Surrogate-model predictions for known or invented materials

We ran ML-HSE06 + spin-orbit coupling on the interface of Si0.375Ge0.625 with Si0.15625Ge0.84375, pseudomorphic on GaAs(001) (remark: this method failed a lab check) and found that its hole barrier from the first layer into the second layer is -0.1 eV. We ran ML-HSE06 + spin-orbit coupling on the interface of In0.3125Ga0.6875Sb with In0.25Al0.75Sb, pseudomorphic on InAs0.3125Sb0.6875(110) (remark: this method failed a lab check) and found that its hole barrier from the first layer into the second layer is 0.3 eV. We ran ML-HSE06 + spin-orbit coupling on Si0.0625Ge0.875Sn0.0625/Si0.0625Ge0.9375 on Si(001) (remark: this method failed a lab check) and found that its hole barrier from the first layer into the second layer is 0.1 eV. When the interface of InAs0.5P0.5 with In0.1875Ga0.8125As0.875Sb0.125, pseudomorphic on In0.6875Ga0.3125P(001) is calculated with ML-HSE06 + spin-orbit coupling (remark: this method failed a lab check), the hole barrier from the first layer into the second layer is -0.2 eV.